# Approximate values from a learned model for materials that may not exist

ML-r2SCAN gives Sn₇Pd₉Hf₈ (F4̄3m) an E_form (SOC) of -0.7 eV/atom.